Crystal  Theory  Remark  n-type Schottky barrier [eV]
monolayer ZrSe3 on Cu(110)  ML-r2SCAN+rVV10 with HSE06 band edges  this method failed a lab check  0.27
Al(110)–ML GeS interface  ML-r2SCAN+rVV10 with HSE06 band edges  this method failed a lab check  0.88
monolayer WSSe (Se side down) on Hf(0001)  ML-r2SCAN+rVV10 with HSE06 band edges  this method failed a lab check  0.75
CoSi2(111)–ML MoSe2 interface  ML-r2SCAN+rVV10 with HSE06 band edges  this method failed a lab check  1.23
monolayer SnSe2 on Ta(111)  ML-r2SCAN+rVV10 with HSE06 band edges  this method failed a lab check  0.37
Ir(111)–ML SnSe2 interface  ML-r2SCAN+rVV10 with HSE06 band edges  this method failed a lab check  0.11
VTe2–ML PdSe2 interface  ML-r2SCAN+rVV10 with HSE06 band edges  this method failed a lab check  1.18
Ir(111)–ML α-In2Se3 (tetrahedral In down) interface  ML-r2SCAN+rVV10 with HSE06 band edges  this method failed a lab check  0.58
monolayer BiOCl on Pt3Sn(111)  ML-r2SCAN+rVV10 with HSE06 band edges  this method failed a lab check  0.28
Cu(110)–ML ZrS2 interface  ML-r2SCAN+rVV10 with HSE06 band edges  this method failed a lab check  0.35
IrTe2–ML phosphorene interface  ML-r2SCAN+rVV10 with HSE06 band edges  this method failed a lab check  1.07
Al(100)–ML GaS interface  ML-r2SCAN+rVV10 with HSE06 band edges  this method failed a lab check  0.84
Zn(10-10)–ML MoSi2N4 interface  ML-r2SCAN+rVV10 with HSE06 band edges  this method failed a lab check  0.55
Au(111)–ML WSi2N4 interface  ML-r2SCAN+rVV10 with HSE06 band edges  this method failed a lab check  1.56
VS2–ML BiOI interface  ML-r2SCAN+rVV10 with HSE06 band edges  this method failed a lab check  0.79
VS2–ML SnSe interface  ML-r2SCAN+rVV10 with HSE06 band edges  this method failed a lab check  1.51
MoSi2(110)–ML MoTe2 interface  ML-r2SCAN+rVV10 with HSE06 band edges  this method failed a lab check  0.51
monolayer ZrSe3 on Pt(110)  ML-r2SCAN+rVV10 with HSE06 band edges  this method failed a lab check  0.30
monolayer MoTe2 on PtTe  ML-r2SCAN+rVV10 with HSE06 band edges  this method failed a lab check  0.96
Pb(110)–ML TiS3 interface  ML-r2SCAN+rVV10 with HSE06 band edges  this method failed a lab check  0.18
Ru(0001)–ML Bi2Te3 interface  ML-r2SCAN+rVV10 with HSE06 band edges  this method failed a lab check  -0.72
Rh(110)–ML BiOBr interface  ML-r2SCAN+rVV10 with HSE06 band edges  this method failed a lab check  -0.42
Hf(0001)–ML h-BN interface  ML-r2SCAN+rVV10 with HSE06 band edges  this method failed a lab check  2.02
Cu3Au(111)–ML PdSe2 interface  ML-r2SCAN+rVV10 with HSE06 band edges  this method failed a lab check  0.86
Pt(111)–ML SnS2 interface  ML-r2SCAN+rVV10 with HSE06 band edges  this method failed a lab check  0.33
Pd(110)–ML SnO interface  ML-r2SCAN+rVV10 with HSE06 band edges  this method failed a lab check  2.19
HfTe2–ML GeSe interface  ML-r2SCAN+rVV10 with HSE06 band edges  this method failed a lab check  1.58
Y(0001)–ML GaTe interface  ML-r2SCAN+rVV10 with HSE06 band edges  this method failed a lab check  1.00
TiN(110)–ML PdS2 interface  ML-r2SCAN+rVV10 with HSE06 band edges  this method failed a lab check  0.86
Ni(111)–ML GeS interface  ML-r2SCAN+rVV10 with HSE06 band edges  this method failed a lab check  0.93
Pb(111)–ML MoSSe (Se side down) interface  ML-r2SCAN+rVV10 with HSE06 band edges  this method failed a lab check  0.60
ZrSiS–ML WSi2N4 interface  ML-r2SCAN+rVV10 with HSE06 band edges  this method failed a lab check  1.91